Surrogate-model predictions

crystal; space group; case; method; remark; result
α-Al2O3; R-3c; Li on Al's site next to interstitial Mn; ML-predicted DFT-HSE06; shallow levels aren't counted; (2+/1+) level's depth below the conduction band minimum 7.02 eV
2H-WSe2; -; C_{Se}-S_{Se} pair; ML-DFT-HSE06; shallow levels aren't counted; (1−/2−) level's depth below the conduction band minimum 0.24 eV